At the ML-r2SCAN+rVV10 with HSE06 band edges level, GaAsO4 (01-12)/Si (100), coincidence cell 2 shows a valence offset (film less substrate) of -3.9 eV.
At the ML-r2SCAN and HSE06 level, MgCuSi4O10 (space group P4/ncc) shows a static permittivity of 4.9.